Y₃AsO₃ (#12) by ML-r2SCAN => I_IR of the strongest band 1448 km/mol
BeMg₄Si₅F₃₀ (#2) by ML-r2SCAN => I_IR of the strongest band 1930 km/mol
SnV₄Be₂O₁₃ (#12) by ML-r2SCAN+rVV10 and r2SCAN => I_IR of the strongest band 5380 km/mol
Zr2Fe2Ge2TeO13 (P4/mmm) by ML-r2SCAN => I_IR of the strongest band 5361 km/mol
Na₉KCN₁₀ (#132) by ML-r2SCAN => I_IR of the strongest band 3414 km/mol
TiNiAg₂O₄ (#100) by ML-r2SCAN+rVV10 and r2SCAN => I_IR of the strongest band 2543 km/mol
LaNiAgF₆ (#163) by ML-r2SCAN+U and HSE06 => I_IR of the strongest band 793 km/mol
BaB₅S₇Br₃ (#36) by ML-r2SCAN => I_IR of the strongest band 1197 km/mol
CoScCO (#166) by ML-r2SCAN => I_IR of the strongest band 2488 km/mol
Sn₂InBi₃Se₈ (#12) by ML-r2SCAN+rVV10 and r2SCAN => I_IR of the strongest band 1700 km/mol
Sc5Mo2O12 (C2/m) by ML-PBEsol+U => I_IR of the strongest band 3405 km/mol
Zn₃Mg₃Si₂S₁₀ (#4) by ML-r2SCAN => I_IR of the strongest band 804 km/mol